Estimated by a model fitted to DFT

* ferroelectric orthorhombic hafnium oxide, W_Hf–I_O center: surrogate HSE06 (remark: shallow levels aren't counted) (3+/2+) triple donor level above the valence band 2.79 eV
* β-gallium oxide, diffusion of gallium-site copper via gallium vacancies, net charge -4: estimated r²SCAN migration barrier 2.06 eV
* 3C-silicon carbide (F-43m), F_i–B_Si center: estimated HSE06 binding energy Eb (B_Si⁻ + F_i⁻ ⇌ (B_Si–F_i)²⁻, positive = bound) -0.52 eV
* w-aluminum nitride, H_i–Mo_Al center: estimated HSE06 binding energy Eb (Fermi energy at the conduction band edge, positive = bound) 0.2 eV